Estimates only: a machine-learned model predicted what each named method would give, and no value below is a calculation or measurement. Some random noise has been added.

For a system consisting of a film of Cu(111) on Ru-ended RuSi(111) (caesium chloride structure) with Ti at a coverage of 0.11 ML at the interface (remark: not checked against measurements), the ML-estimated r2SCAN film-substrate work of separation (including relaxation, with the impurity remaining on the surface where it is more stable) is 2.84 J/m².
System: rhombohedral trifluoride-type AlF3(01-12) covered first with 10.4 atoms of S per square nanometre and then with Ta(110) (remark: not checked against measurements); functional: ML-estimated r2SCAN; relaxed work of separation (impurity left on the energetically preferred surface): 0.1 J/m².
This section concerns TiN(001) on ZnTiO3(10-14) (ilmenite structure) with 8.0 atoms/nm² of Mn where the two meet (remark: this method failed a lab check: a work of adhesion's change between two substrates), whose relaxed work of separation in ML-estimated r2SCAN+rVV10 is 1.67 J/m2.
The ML-estimated r2SCAN value of the work of separation after relaxation for Pd(111) in contact with rock salt-type NbN(001) across an interface containing O at a dose of 8.3e14 cm^-2 (remark: not checked against measurements) is 0.7 J/m².
For reference, the ML-estimated r2SCAN relaxed work of separation (cost per unit area of detaching the film, with the impurity on the more favourable face) for CoSi(110) (FeSi structure) coated with CuZn(110), with a sheet density of 3.7e14 F atoms per cm² at the boundary (remark: not checked against measurements) is 1.37 J/m².
Estimated relaxed separation energy per unit area for Cu(111) on MoSi-ended Mo3Si(001) (A15 structure) with a sheet density of 7.4e14 P atoms per cm² between them (remark: this method has passed no lab check, and failed one on pairs that react) (ML-estimated r2SCAN+rVV10): about 2.2 J/m2.
According to ML-estimated r2SCAN, the work of separation for a film of Rh(111) on Ta-ended tungsten carbide-type TaN(0001) with O at a coverage of 1/4 ML at the interface (remark: not checked against measurements) equals 3.86 J/m2.
If ML-estimated r2SCAN+rVV10 is used for the TiN(001)/fluorite-type NiSi2(110) interface with S at 1/2 monolayer coverage (remark: this method has passed no lab check, and failed one on pairs that react), the resulting relaxed separation energy per unit area is 1.6 J/m2.
Method: ML-estimated r2SCAN+rVV10; property: relaxed work of adhesion; structure: the V(110)/K-ended KMgF3(001) (cubic perovskite structure) interface after the addition of 3.2e14 atoms/cm² of S (remark: this method failed a lab check: a work of adhesion's change between two substrates); value: about 0.40 J/m2.
As for the TiAl(101)/ZrO2-ended cubic perovskite-type BaZrO3(001) interface with an amount of Cr equivalent to 0.96 ML (remark: not checked against measurements), the relaxed work of separation (cost per unit area of detaching the film, with the impurity on the more favourable face) with ML-estimated r2SCAN comes out at about 1.8 J/m².
For the impurity-modified work of separation for Sc(0001) on CrB-type VB(101) with a sheet density of 4.4e14 Mn atoms per cm² trapped beneath the film (remark: this method has passed no lab check, and failed one on pairs that react), the ML-estimated r2SCAN+rVV10 value is 4.20 J/m².
We report the ML-estimated r2SCAN+rVV10 work of separation (relaxed separated slabs minus the joined interface, per unit area, with the impurity on its preferred side) for the interface between Au(111) and NiSi2(110) (fluorite structure) containing S at 8.6 atoms per nm² (remark: this method has passed no lab check, and failed one on pairs that react) as about 0.5 J/m².
